Estimated by a model fitted to DFT

The (v_N–Ta_B) defect complex in c-BN was studied in surrogate hybrid DFT (HSE06), where its pair binding energy (isolated defects minus complex) for Ta_B (q = 0) + v_N (q = +1) → (Ta_B-v_N) (q = +1) equals 4.39 eV.

The (Li_i–P_Si) defect complex in quartz (SiO2) (P3221) was studied in surrogate hybrid DFT (HSE06), where its pair binding energy (isolated defects minus complex) for P_Si (q = -1) + Li_i (q = -1) → (P_Si-Li_i) (q = -2) equals 0.44 eV.

Within estimated hybrid DFT (HSE06), the (Li_Ga–B_Ga) defect complex in As1 Ga1 is found to have a pair binding energy (isolated defects minus complex) for E_F at the VBM of 0.14 eV.

Within estimated hybrid DFT (HSE06), Sn on Ti's site next to a vacancy of O in anatase TiO2 (I41/amd) is found to have a pair binding energy (isolated defects minus complex) for E_F at midgap of 0.06 eV.

Within surrogate hybrid DFT (HSE06), the (v_O–C_O) defect complex in zircon-type HfSiO4 is found to have a pair binding energy (isolated defects minus complex) for C_O (q = -1) + v_O (q = +2) → (C_O-v_O) (q = +1) of 1.92 eV.

The (Li_i–F_i) defect complex in monoclinic HfO2 (P21/c) was studied in ML-estimated hybrid DFT (HSE06), where its pair binding energy (isolated defects minus complex) for Fermi level at the host's own trapped hole's level equals 0.03 eV.

Within estimated hybrid DFT (HSE06), Br on Te's site next to interstitial C in zinc-blende CdTe (F-43m) is found to have a pair binding energy (isolated defects minus complex) for E_F at the VBM of -0.42 eV.

Within estimated hybrid DFT (HSE06), the (Cr_i–O_N) defect complex in Al1 N1 is found to have a pair binding energy (isolated defects minus complex) for O_N (q = +1) + Cr_i (q = +3) → (O_N-Cr_i) (q = +4) of -1.96 eV.

Mn on Al's site next to interstitial O in α-Al2O3 (R-3c) was studied in estimated hybrid DFT (HSE06), where its pair binding energy (isolated defects minus complex) for E_F at the VBM equals -0.6 eV.

The (W_Ga–As_N) defect complex in Ga1 N1 was studied in ML-predicted hybrid DFT (HSE06), where its pair binding energy (isolated defects minus complex) for neutral pair from neutral constituents equals 0.62 eV.

C on O's site next to Na on Y's site in cubic Y2O3 (Ia-3) was studied in ML-estimated hybrid DFT (HSE06), where its pair binding energy (isolated defects minus complex) for neutral pair from neutral constituents equals 6.06 eV.

Al on C's site next to Mg on Si's site in 4H-SiC (P63mc) was studied in surrogate hybrid DFT (HSE06), where its pair binding energy (isolated defects minus complex) for neutral pair from neutral constituents equals 2.3 eV.

Within ML-hybrid DFT (HSE06), Re on Si's site next to interstitial C in zinc-blende SiGe (F-43m) (an ordered alloy) is found to have a pair binding energy (isolated defects minus complex) for E_F at midgap of 1.3 eV.

Zn-site K next to Ga-site Sn in IGZO (P2/m) (ordered alloy phase) was studied in ML-hybrid DFT (HSE06), where its pair binding energy (isolated defects minus complex) for K_Zn (q = +1) + Sn_Ga (q = +1) → (K_Zn-Sn_Ga) (q = +2) equals -0.17 eV.

Within ML-hybrid DFT (HSE06), the (Ti_La–Mg_La) defect complex in A-type La2O3 is found to have a pair binding energy (isolated defects minus complex) for E_F at the CBM of 0.1 eV.

Within surrogate hybrid DFT (HSE06), Be on B's site next to Cd on B's site in cubic BAs (F-43m) is found to have a pair binding energy (isolated defects minus complex) for Be_B (q = -1) + Cd_B (q = 0) → (Be_B-Cd_B) (q = -1) of 0.17 eV.

Within ML-estimated hybrid DFT (HSE06), a complex of vanadium in an interstitial position and iron in an interstitial position in Si is found to have a pair binding energy (isolated defects minus complex) for Fe_i (q = +1) + vanadium_i (q = +1) → (Fe_i-vanadium_i) (q = +2) of 0.24 eV.

The (Be_i–S_O) defect complex in monoclinic ZrO2 was studied in ML-estimated hybrid DFT (HSE06), where its pair binding energy (isolated defects minus complex) for S_O (q = 0) + Be_i (q = -2) → (S_O-Be_i) (q = -2) equals 0.48 eV.

Within ML-estimated hybrid DFT (HSE06), the (Se_O–Re_Zr) defect complex in ordered Hf0.5Zr0.5O2 (Pc) (an ordered alloy) is found to have a pair binding energy (isolated defects minus complex) for Re_Zr (q = +2) + Se_O (q = 0) → (Re_Zr-Se_O) (q = +2) of 0.63 eV.

Within surrogate hybrid DFT (HSE06), the (Cl_i–Be_In) defect complex in In1 P1 is found to have a pair binding energy (isolated defects minus complex) for neutral pair from neutral constituents of 1.87 eV.

P on O's site next to Zr on Zn's site in wurtzite ZnO (P63mc) was studied in ML-estimated hybrid DFT (HSE06), where its pair binding energy (isolated defects minus complex) for P_O (q = 0) + Zr_Zn (q = +2) → (P_O-Zr_Zn) (q = +2) equals 0.21 eV.

A complex of vanadium in an interstitial position and a missing oxygen atom in rutile SnO2 (P42/mnm) was studied in ML-predicted hybrid DFT (HSE06), where its pair binding energy (isolated defects minus complex) for v_O (q = +2) + vanadium_i (q = +3) → (v_O-vanadium_i) (q = +5) equals -1.62 eV.

Within ML-predicted hybrid DFT (HSE06), the (Sn_C–In_C) defect complex in cubic diamond (C) is found to have a pair binding energy (isolated defects minus complex) for In_C (q = -1) + Sn_C (q = 0) → (In_C-Sn_C) (q = -1) of -2.12 eV.

The (F_i–Al_Zn) defect complex in Se1 Zn1 was studied in ML-estimated hybrid DFT (HSE06), where its pair binding energy (isolated defects minus complex) for neutral pair from neutral constituents equals 2.83 eV.